Machine-learning estimates, not calculations

[ML-estimated r²SCAN+rVV10] cubic trinickel silicide (111)/tetragonal AgLaOS(001) (remark: this method failed a lab check: work of separation): interfacial work of separation = 1.68 J/m2
[ML-estimated r²SCAN+rVV10] hexagonal Ta2AlC(0001)/tetragonal molybdenum dioxide (100): interfacial work of separation = 3.79 J/m2
[ML-estimated r²SCAN+rVV10] cubic thorium mononitride (111)/cubic yttrium hexaboride (111): interfacial work of separation = 2.99 J/m2
[ML-estimated r²SCAN+rVV10] R-3m Sb(0001) on P4/nmm ZrS(001): interfacial work of separation = 0.48 J/m2